Predictions of a model fitted to DFT for possibly hypothetical materials (not calculations)

crystal & symmetry & system & method & result \\
\hline
AlZn3GaS6 & Pma2 & at 300 K & ML-r2SCAN meta-GGA & k$_L$ (no isotope scattering) 11.4 W/m-K \\
tetragonal Hf1 Li4 Se4 & I-42m & calculated at 300 K & ML-r2SCAN meta-GGA & k$_L$ (no isotope scattering) 2.43 W/m-K \\
monoclinic As1 Ca2 In1 O6 & P2$_1$/c & calculated at 300 K & ML-r2SCAN meta-GGA & k$_L$ (no isotope scattering) 5.0 W/m-K \\
triclinic Au1 Hg1 Rb1 Sn1 Te4 & P-1 & - & ML-r2SCAN meta-GGA & r2SCAN-BTE orientationally averaged lattice thermal conductivity at 300 K in the isotopically pure limit 0.294 W/m-K \\
monoclinic N2 O7 Zr1 & P2$_1$/c & calculated at 300 K & ML-r2SCAN meta-GGA & k$_L$ (no isotope scattering) 0.88 W/m-K \\
tetragonal Ag1 Al1 Mg2 Te4 & I-42m & - & ML-r2SCAN meta-GGA & r2SCAN-BTE orientationally averaged lattice thermal conductivity at 300 K in the isotopically pure limit 3.08 W/m-K \\
rhombohedral Al1 O6 Tm3 & R-3 & calculated at 300 K & ML-r2SCAN meta-GGA & k$_L$ (no isotope scattering) 12.5 W/m-K \\
Sc2Ga3Co3O12 & Cm & at 300 K & ML-r2SCAN meta-GGA & k$_L$ (no isotope scattering) 21.3 W/m-K \\
Tl2GeTe3 & Pnma & temperature: 300 & ML-r²SCAN+rVV10 & r2SCAN-BTE orientationally averaged lattice thermal conductivity at 300 K in the isotopically pure limit 0.36 W/m-K \\
monoclinic In1 La2 Mg2 O8 Y1 & C2/c & calculated at 300 K & ML-r2SCAN meta-GGA & k$_L$ (no isotope scattering) 3.02 W/m-K \\
KGaSi3O8 & P-1 & - & ML-r2SCAN meta-GGA & r2SCAN-BTE orientationally averaged lattice thermal conductivity at 300 K in the isotopically pure limit 1.71 W/m-K \\
monoclinic Al4 Bi12 Co3 S21 Te6 & P2$_1$ & temperature: 300 & ML-r2SCAN meta-GGA & r2SCAN-BTE orientationally averaged lattice thermal conductivity at 300 K in the isotopically pure limit 0.68 W/m-K \\